Formula, Space group, System, Method, Remark, Result
Mg8O32S7W, Cmm2, -, ML-r2SCAN, -, hole effective mass 13 m₀
GeMn2S4Zn, I-4, "manganese diffusion via vacancies, ion charge: 1, path: the easiest", ML-r²SCAN on a learned potential's paths, -, Em 0.8 eV
cesium metatitanate, Cmce, -, ML-r2SCAN, -, average electron effective mass 2.4 m₀
largely disordered HfRu on amorphous Al2O3 with 2 O/nm² between them, -, -, ML-r2SCAN, a learned potential made the glass; this method failed a lab check, WF_eff 3.8 eV
MgSi8C8, R-3m, at 300 K, ML-r2SCAN, -, monoisotopic lattice thermal conductivity 113 W m-1 K-1
HfLaP2, R-3m, -, ML-r2SCAN, -, ħω_p 4.8 eV
"glassy AlSiHfOxNy (Al:Si:Hf = 70:22:8, O:N = 32:68)", -, -, ML-r²SCAN+rVV10, a learned potential made the glass, formation energy E_f -1.9 eV per atom
Ag2CaHfO4, R3, -, "ML-r²SCAN, averaged at 300 K, over all directions", -, avg. mh* 3 m₀